{"formula": "Sr3IrAl10O20", "sg": "C2/m", "xc": "ML-r²SCAN", "effective hole mass [mₑ]": 9}